Estimated by a model fitted to DFT

hexagonal TaSi<sub>2</sub> (10-10) grown on AlB2-type ThNi<sub>2</sub> (10-10) was studied in estimated r2SCAN+rVV10, where its interface separation energy equals 4.9 J/m².
Within estimated r2SCAN+rVV10, rock-salt PaAs (100) grown on tetragonal Sn (110) is found to have an interface separation energy of 1.3 J/m².
Within estimated r2SCAN+rVV10, C2/c Cu6Sn5(100) on F-43m AlAs(110) (remark: this method failed a lab check: work of separation) is found to have an interface separation energy of 1.1 J/m².
the CrB-structured TaB (111)/Cu (111) interface was studied in estimated r2SCAN+rVV10 (remark: this method has passed no lab check, and failed one on pairs that react), where its work of interfacial separation per unit area equals 3.6 J/m².
hexagonal C (0001) grown on hexagonal NbN (10-10) was studied in estimated r2SCAN+rVV10, where its interface separation energy equals 0.5 J/m².
Within estimated r2SCAN+rVV10, TaN (10-10) (P-62m) grown on C15 LuIr<sub>2</sub> (110) is found to have an interface separation energy of 4.1 J/m².
P4/mmm Ba2Nb5O9(001) on Cmcm HfSi2(010) was studied in estimated r2SCAN+rVV10, where its interface separation energy equals 1.9 J/m².
Pm-3m MgPd(100) on Fm-3m Ni(100) was studied in estimated r2SCAN+rVV10, where its interface separation energy equals 3.2 J/m².